A fitted model's guesses for possibly hypothetical materials (not simulated directly):

Task: estimate the ML model of a dielectric-dependent hybrid with spin–orbit coupling result for an YScO₃/Ba₀.₅Ca₀.₅SnO₃ heterostructure on Ca₀.₅Pb₀.₅SnO₃(001) (remark: this method failed a lab check).
Answer: VBM of the first layer relative to the second layer 0.85 eV

Task: estimate the ML model of a dielectric-dependent hybrid with spin–orbit coupling result for NaTaO3/La0.5Y0.5ScO3 on Ba0.5Pb0.5TiO3(001) (remark: this method failed a lab check).
Answer: VBM of the first layer relative to the second layer -0.14 eV

Q: What does an ML model of a dielectric-dependent hybrid with spin–orbit coupling give for a β-Al₁.₅Ga₀.₅O₃/β-Al₀.₂₅In₀.₂₅Ga₁.₅O₃ heterostructure on β-Ga₂O₃(2̄01) (remark: this method failed a lab check)?
A: The VBM of the first layer relative to the second layer is -0.48 eV.

Task: estimate the ML model of a dielectric-dependent hybrid with spin–orbit coupling result for NaSbO3/NaTaO3 on LaIn0.5Lu0.5O3(001) (remark: this method failed a lab check).
Answer: VBM of the first layer relative to the second layer -0.28 eV

Task: estimate the ML model of a dielectric-dependent hybrid with spin–orbit coupling result for KTa0.25Sb0.75O3/NaSbO3 on BiAlO3(001) (remark: this method failed a lab check).
Answer: VBM of the first layer relative to the second layer 0.31 eV

Task: estimate the ML model of a dielectric-dependent hybrid with spin–orbit coupling result for β-Al1.25In0.5Ga0.25O3/β-Al0.25In0.5Ga1.25O3 on β-AlGaO3(010) (remark: this method failed a lab check).
Answer: VBM of the first layer relative to the second layer -0.29 eV

Task: estimate the ML model of a dielectric-dependent hybrid with spin–orbit coupling result for Y0.5Bi0.5Sc0.5In0.5O3/YLuO3 on YLuO3(001) (remark: this method failed a lab check).
Answer: VBM of the first layer relative to the second layer 0.33 eV

Q: What does an ML model of a dielectric-dependent hybrid with spin–orbit coupling give for a BiAl₀.₅Sc₀.₅O₃/KNbO₃ heterostructure on AgSbO₃(001) (remark: this method failed a lab check)?
A: The VBM of the first layer relative to the second layer is 0.76 eV.